Task: estimate the ML-r2SCAN result for hexagonal Ge10PdS3 [P63/mmc].
Answer: estimated band gap 0.00 eV